Estimates for ideal, clean interfaces

## cubic Pb(100) on top of hexagonal Nb₃Te₄(101̄0)
ML-predicted r²SCAN+rVV10 results
work of interfacial separation: 1 J m⁻²

## tetragonal BaTiO₃(210) on top of orthorhombic PbO(100)
ML-predicted r²SCAN+rVV10 results
work of interfacial separation: 0.6 J m⁻²

## cubic LiGa(100) on top of cubic TaN(100)
ML-predicted r²SCAN+rVV10 results
work of interfacial separation: 1.6 J m⁻²

## monoclinic Pt₅Se₄(001) on top of tetragonal CuInSe₂(110)
ML-predicted r²SCAN+rVV10 results
remark: this method failed a lab check: work of separation
work of interfacial separation: 0.6 J m⁻²

## tetragonal Mo₂N(001) on top of tetragonal Hf₂Si(001)
ML-predicted r²SCAN+rVV10 results
work of interfacial separation: 4.4 J m⁻²

## cubic Ir(111) on top of orthorhombic W₂C(010)
ML-predicted r²SCAN+rVV10 results
work of interfacial separation: 5.7 J m⁻²

## cubic LaZn(110) on top of orthorhombic Ba₃GeO(010)
ML-predicted r²SCAN+rVV10 results
remark: this method failed a lab check: work of separation
work of interfacial separation: 1 J m⁻²

## cubic TiN(100) on top of monoclinic CuAl(001)
ML-predicted r²SCAN+rVV10 results
work of interfacial separation: 1.6 J m⁻²